Estimates, from a fitted model

For each compound: ML-estimated incompressibility [gigapascals]; ML-estimated enthalpy of formation from the elements [eV/atom]; ML-estimated Debye temperature [K]
Zr<sub>0.98</sub>Y<sub>0.02</sub>: 91 -0.07 279
LaCa2Ag: 29.3 -0.17 182
NaEu(FeAs)4: 56 -0.49 259
Na3Eu3P4: 37.2 -1.0 257
Sn<sub>10</sub>Ba<sub>6</sub>Rb<sub>3</sub>: 23.6 -0.63 159
CS: 4.15 0.37 137
V1.13Te1.03Se0.97: 42.7 -0.62 197
Tm<sub>2</sub>ZrLa<sub>2</sub>Ba<sub>5</sub>O<sub>13</sub>: 100 -3.5 342
orthorhombic Al<sub>2</sub>La<sub>3</sub>Si<sub>2</sub> [Immm, No. 71]: 67 -0.70 307
Dy3MnV3Re2O20: 84 -2.6 338
rhombohedral Ge<sub>4</sub>P<sub>3</sub> [R-3m, No. 166]: 56 -0.09 376
Fe(TmS2)3: 77 -1.9 277
Nb<sub>0.13</sub>Mo<sub>0.87</sub>B<sub>2</sub>: 285 -0.45 781
In2NiC4N4: 30.7 0.29 236
Ni<sub>0.4</sub>Zn<sub>0.6</sub>Fe<sub>2</sub>O<sub>4</sub>: 182 -1.7 538
LiAlF4: 77 -3.7 602
O<sub>24</sub>P<sub>6</sub>Rb<sub>4</sub>Te<sub>3</sub>: 30.1 -2.1 294
PdAl<sub>2</sub>Zn: 117 -0.56 367
InSnV: 78 -0.07 270
SmI<sub>3</sub>O<sub>9</sub>: 46.8 -1.1 245
Cu<sub>0.69</sub>Mg<sub>0.31</sub>O: 100 -1.5 459
Sb3Ru [Im-3]: 102 -0.23 269
Ru<sub>2</sub>P<sub>3</sub>Sb<sub>3</sub>Ge<sub>6</sub>O<sub>22</sub>: 40.8 -1.8 327
Hg<sub>6</sub>AgMg<sub>3</sub>N<sub>19</sub>: 38.0 0.31 208